In place of calculations or measurements, all entries below give a machine-learned model's estimate of what the named method would yield. Some random noise has been added.

Result for Na on Zn's site next to interstitial Hf in zinc-blende ZnS (F-43m), estimated hybrid DFT (HSE06) level, binding energy Eb (positive means attraction) for neutral pair from neutral constituents: 3.7 eV.
Note that the estimated hybrid DFT (HSE06) binding energy (separated minus paired, all defects neutral) for substitutional H on the S site and a single Cd atom replacing W in adjacent positions in the monolayer WS2 lattice is 1.99 eV.
As for Cl_O–H_O in bixbyite diindium trioxide, the E_b (neutral defects, isolated defects minus complex) with estimated hybrid DFT (HSE06) comes out at about 0.5 eV.
Here the binding energy (positive if they attract) (between neutral defects) for an O vacancy next to Cr substituting for In in InGaZnO₄ (P2/m, no. 10, long-range-ordered alloy) is given by estimated hybrid DFT (HSE06) as -0.27 eV.
Evaluating the association energy (neutral defects, isolated defects minus complex) for a Re–Fe defect pair (Re$_{\mathrm{Si}}$–Fe$_{\mathrm{i}}$) in 4H-silicon carbide with estimated hybrid DFT (HSE06) gives 3.0 eV.
In the estimated hybrid DFT (HSE06) description of an interstitial Ni atom adjacent to an interstitial Mo atom in zinc-blende indium monophosphide (#216), the binding energy (positive if they attract) (between neutral defects) is about 1.2 eV.
Going by estimated hybrid DFT (HSE06), the binding energy (positive if they attract) (between neutral defects) for the complex formed by a Se-for-O substitution and a vanadium-for-Ga substitution in indium gallium zinc oxide (No. 10, alloy with ordered site occupancy) should be 0.2 eV.
As for substitutional Cu on the Ga site adjacent to the Pt interstitial in cubic gallium monoarsenide, the complex binding energy for neutral pair from neutral constituents (positive = bound) with estimated hybrid DFT (HSE06) comes out at 1.60 eV.
The table lists the estimated hybrid DFT (HSE06) pair binding energy (neutral pair from neutral constituents, positive = bound) for a pair made of a Mo interstitial and substitutional O on the N site (Mo_{i}–O_{N}) in wurtzite AlN (#186) as 1.12 eV.
For bismuth incorporated on the phosphorus sublattice neighboring oxygen incorporated on the phosphorus sublattice in gallium phosphide (GaP), the E_b for neutral pair from neutral constituents (isolated defects minus complex) at the estimated hybrid DFT (HSE06) level of theory is about -0.1 eV.
Using estimated hybrid DFT (HSE06), we find that the pairing energy (energy cost of separating the pair) for neutral pair from neutral constituents for a pair made of interstitial Zn and interstitial Co in zinc-blende CSi is 2.0 eV.
Evaluating the E_bind (neutral defects, isolated defects minus complex) for vanadium on Zn's site next to interstitial Au in InGaZnO4 (P2/m, an ordered alloy) with estimated hybrid DFT (HSE06) gives 1.5 eV.
Turning to Bi on C's site next to Bi on Si's site in 4H-SiC (P63mc), the estimated hybrid DFT (HSE06) binding energy (positive if they attract) (between neutral defects) amounts to 0.3 eV.
Checked the estimated hybrid DFT (HSE06) defect-pair binding energy (all species neutral, positive for attraction) for a complex of an added H atom on top of the layer and a single Fe atom replacing Te at nearest-neighbour separation in monolayer MoTe2 and got 1.91 eV.
With the estimated hybrid DFT (HSE06) functional, the E_bind (neutral pair from neutral constituents, positive means attraction) for a pair made of As replacing O and Ru in an interstitial position (As_O–Ru_i) in rutile titania works out to 1.09 eV.
Our estimated hybrid DFT (HSE06) estimate of the binding energy (positive if they attract) (between neutral defects) for Co on B's site next to interstitial F in cubic BAs (F-43m) is 1.57 eV.
